Surrogate-model predictions

Task: estimate the ML-r²SCAN+rVV10 result for the trigonal V₆C₅(0001)/high-temperature hexagonal BaAl₂O₄(0001) interface (remark: this method failed a lab check: work of separation).
Answer: W_sep 2 J m-2

Q: What does ML-r²SCAN+rVV10 give for the cubic SrHg(100)/anti-ThCr2Si2-type Gd₂BiO₂(101) interface?
A: The W_sep is 1.58 J m-2.

Task: estimate the ML-r²SCAN+rVV10 result for I4/mmm MoSi2(101) on F-43m ZrCoBi(110) (remark: this method failed a lab check: work of separation).
Answer: W_sep 2.84 J m-2

Q: What does ML-r²SCAN+rVV10 give for the bcc Cs(100)/B1 LiF(100) interface (remark: this method failed a lab check: work of separation)?
A: The W_sep is 0.22 J m-2.

Task: estimate the ML-r²SCAN+rVV10 result for the Be(0001)–NbC(110) interface (remark: this method has passed no lab check, and failed one on pairs that react).
Answer: W_sep 3.77 J m-2

Task: estimate the ML-r²SCAN+rVV10 result for the cubic TiN(100)/kesterite-type Cu₂ZnSnS₄(001) interface (remark: this method failed a lab check: work of separation).
Answer: W_sep 0.96 J m-2

Q: What does ML-r²SCAN+rVV10 give for P-6m2 MoP(10-11) on C2/c MgGeO3(110) (remark: this method failed a lab check: work of separation)?
A: The W_sep is 1.23 J m-2.

Q: What does ML-r²SCAN+rVV10 give for the tetragonal Pt₃Ge(101)/hexagonal Re(0001) interface?
A: The W_sep is 4.53 J m-2.

Task: estimate the ML-r²SCAN+rVV10 result for Pm-3m NdCd(100) on Pm-3m ScRh3(100).
Answer: W_sep 4.64 J m-2

Q: What does ML-r²SCAN+rVV10 give for the hexagonal Ti(10-10)/cubic TmMg(100) interface?
A: The W_sep is 2.85 J m-2.

Q: What does ML-r²SCAN+rVV10 give for the tetragonal Ta₂Ni(110)/H-phase Ti₂AlN(0001) interface?
A: The W_sep is 4.95 J m-2.

Task: estimate the ML-r²SCAN+rVV10 result for the tetragonal SrGa₄(112)/hexagonal La(0001) interface.
Answer: W_sep 1.88 J m-2

Task: estimate the ML-r²SCAN+rVV10 result for the L12 VRh₃(110)/orthorhombic Pd₂B(010) interface.
Answer: W_sep 4.09 J m-2

Task: estimate the ML-r²SCAN+rVV10 result for the hexagonal Pt₂B(0001)/hexagonal LaCu₂(0001) interface.
Answer: W_sep 3.19 J m-2

Q: What does ML-r²SCAN+rVV10 give for the body-centered cubic W(110)/tetragonal YSi₂(101) interface?
A: The W_sep is 3.68 J m-2.

Task: estimate the ML-r²SCAN+rVV10 result for the cubic NdB₆(111)/trigonal SnSe₂(0001) interface (remark: this method failed a lab check: work of separation).
Answer: W_sep 0.65 J m-2